Within ML-r²SCAN, rhombohedral AgPd<sub>2</sub>Ir (R-3m, rhombohedral) is found to have a universal anisotropy factor A<sub>U</sub> of 1.14.